Output of a DFT surrogate for possibly hypothetical materials (not first-principles results):

ML-r²SCAN predicts that Ga and Ti on each other's sites in TiGa2 [Cmcm] (charge: 0) has an antisite pair formation energy (nearby sites) of 2.1 eV.
ML-r²SCAN predicts that Pt and Ta on each other's sites in TaPt2 [Cmmm] (charge: 0) has an antisite pair formation energy (nearby sites) of 2.5 eV.
ML-r²SCAN gives the (Ta_Nb + Nb_Ta) defect complex in TaNb2N4 [No. 123] (charge: 0) an antisite pair formation energy (nearby sites) of -0.4 eV.
ML-r2SCAN+U gives the (N_Pd + Pd_N) defect complex in NPdO3 [No. 62] (charge: 0) an antisite pair formation energy (nearby sites) of 3.6 eV.
ML-r2SCAN+rVV10 gives Al and Ga on each other's sites in GaAlP2 [R3m] (charge: 0) an antisite pair formation energy (nearby sites) of 0.0 eV.
ML-r²SCAN gives the (Ti_Se + Se_Ti) defect complex in Ti3Si4C2Se3O24 [No. 2] (charge: 0) an antisite pair formation energy (nearby sites) of 1.7 eV.
ML-r²SCAN gives La and Cu on each other's sites in La7Zn2Cu7Ir [Pc] (charge: 0) an antisite pair formation energy (nearby sites) of 1.8 eV.
ML-r2SCAN+rVV10 gives the (Si_Te + Te_Si) defect complex in ScSiTe [No. 129] (charge: 0) an antisite pair formation energy (nearby sites) of 1.5 eV.
ML-r2SCAN+U predicts that the (Mg_Fe + Fe_Mg) defect complex in MgFeO3 [No. 62] (charge: 0) has an antisite pair formation energy (nearby sites) of 1.0 eV.
ML-r2SCAN+rVV10 predicts that the (Na_Sr + Sr_Na) defect complex in Na2Sr3PaSe6 [No. 12] (charge: 0) has an antisite pair formation energy (nearby sites) of 0.3 eV.
ML-r²SCAN predicts that the (Al_Zn + Zn_Al) defect complex in SmZn11Al [No. 12] (charge: 0) has an antisite pair formation energy (nearby sites) of -0.1 eV.
ML-r²SCAN predicts that the (Mo_Mg + Mg_Mo) defect complex in Mg9Mo4Ni [No. 194] (charge: 0) has an antisite pair formation energy (nearby sites) of 1.5 eV.
ML-r²SCAN predicts that the (Ni_Rh + Rh_Ni) defect complex in Ni3RhO4 [No. 11] (charge: 0) has an antisite pair formation energy (nearby sites) of 0.2 eV.
ML-r²SCAN gives the (P_Cu + Cu_P) defect complex in CuP2 [No. 14] (charge: 0) an antisite pair formation energy (nearby sites) of 2.7 eV.
ML-r2SCAN+rVV10 gives the (Fe_N + N_Fe) defect complex in Fe5N [No. 55] (charge: 0) an antisite pair formation energy (nearby sites) of 4.6 eV.
ML-r2SCAN+rVV10 gives the (Bi_Ga + Ga_Bi) defect complex in AgInGaBi [No. 216] (charge: 0) an antisite pair formation energy (nearby sites) of 0.1 eV.
ML-r2SCAN+rVV10 gives the (In_Te + Te_In) defect complex in In4Te3 [No. 166] (charge: 0) an antisite pair formation energy (nearby sites) of 1.1 eV.
ML-r2SCAN+rVV10 gives the (Co_Ge + Ge_Co) defect complex in CaCoGe [No. 129] (charge: 0) an antisite pair formation energy (nearby sites) of 2.7 eV.
ML-r²SCAN gives Tc and B on each other's sites in V3TcB4 [Imm2] (charge: 0) an antisite pair formation energy (nearby sites) of 4.4 eV.
ML-r2SCAN+rVV10 predicts that the (Ga_In + In_Ga) defect complex in ordered In0.2Ga0.8N [No. 160] (charge: 0) has an antisite pair formation energy (nearby sites) of -0.7 eV.
ML-r²SCAN predicts that Pt and Pd on each other's sites in Pd5Pt2 [C2/m] (charge: 0) has an antisite pair formation energy (nearby sites) of 0.1 eV.
ML-r2SCAN+U gives the (Ra_La + La_Ra) defect complex in RaLaCo2O6 [No. 123] (charge: 0) an antisite pair formation energy (nearby sites) of 0.5 eV.
ML-r²SCAN predicts that the (Mg_Ba + Ba_Mg) defect complex in BaMg2P2 [No. 139] (charge: 0) has an antisite pair formation energy (nearby sites) of 3.2 eV.
ML-r2SCAN+rVV10 predicts that the (C_Sn + Sn_C) defect complex in SnC [No. 216] (charge: 0) has an antisite pair formation energy (nearby sites) of 5.3 eV.